* Sc(0001) on Sr-ended SrSnO3(010) (orthorhombic perovskite structure): ML-r2SCAN+rVV10 (remark: this method failed a lab check) reversible work per unit area to separate the interface into two free surfaces 2.1 J m⁻²
* palladium(111)/anatase-type titanium dioxide (101) interface: ML-r2SCAN+rVV10 (remark: this method failed a lab check) reversible work per unit area to separate the interface into two free surfaces 0.9 J m⁻²
* osmium(0001)/Ru-terminated ruthenium monosilicide (111) interface: ML-r2SCAN+rVV10 (remark: this method failed a lab check) reversible work per unit area to separate the interface into two free surfaces 4.2 J m⁻²
* molybdenum(110)/nickel germanide (111) interface: ML-r2SCAN+rVV10 (remark: this method failed a lab check) reversible work per unit area to separate the interface into two free surfaces 3.8 J m⁻²
* lithium(110)/potassium chloride (001) interface: ML-r2SCAN+rVV10 (remark: this method failed a lab check) reversible work per unit area to separate the interface into two free surfaces 0.2 J m⁻²
* tantalum(110)/ditantalum silicide (112) interface: ML-r2SCAN+rVV10 (remark: this method failed a lab check) reversible work per unit area to separate the interface into two free surfaces 4.6 J m⁻²
* iridium(111)/Mo-terminated trimolybdenum silicide (110) interface: ML-r2SCAN+rVV10 (remark: this method failed a lab check) reversible work per unit area to separate the interface into two free surfaces 5.3 J m⁻²
* indium(101)/barium oxide (110) interface: ML-r2SCAN+rVV10 (remark: this method failed a lab check) reversible work per unit area to separate the interface into two free surfaces 1.1 J m⁻²
* CuPd(110)/hafnium carbide (001) interface: ML-r2SCAN+rVV10 (remark: this method failed a lab check) reversible work per unit area to separate the interface into two free surfaces 2.9 J m⁻²
* tantalum(110)/cadmium fluoride (110) interface: ML-r2SCAN+rVV10 (remark: this method failed a lab check) reversible work per unit area to separate the interface into two free surfaces 2.4 J m⁻²
* thallium(0001)/dinickel silicide (101) interface: ML-r2SCAN+rVV10 (remark: this method failed a lab check) reversible work per unit area to separate the interface into two free surfaces 1.7 J m⁻²
* Al(001) on Li2O(110) (antifluorite structure): ML-r2SCAN+rVV10 (remark: this method failed a lab check) reversible work per unit area to separate the interface into two free surfaces 1.1 J m⁻²
* iridium(111)/lithium chloride (001) interface: ML-r2SCAN+rVV10 (remark: this method failed a lab check) reversible work per unit area to separate the interface into two free surfaces 0.5 J m⁻²
* iridium(001)/Ca-terminated calcium titanate (010) interface: ML-r2SCAN+rVV10 (remark: this method failed a lab check) reversible work per unit area to separate the interface into two free surfaces 1.4 J m⁻²
* lead(111)/magnesium tungstate (010) interface: ML-r2SCAN+rVV10 (remark: this method failed a lab check) reversible work per unit area to separate the interface into two free surfaces 0.4 J m⁻²
* iron(110)/tantalum disilicide (11−21) interface: ML-r2SCAN+rVV10 (remark: this method failed a lab check) reversible work per unit area to separate the interface into two free surfaces 4.2 J m⁻²